Crystal & Symmetry & Theory & Remark & Result \\
\hline
largely disordered LaNb on amorphous SiO2 & - & ML-DFT-r2SCAN & a learned potential made the glass; this method failed a lab check & eWF 3.02 eV \\
tetragonal K$_6$HgTe$_3$ & I4/mmm & ML-DFT-HSE06 & - & predicted band-gap energy 2.33 eV \\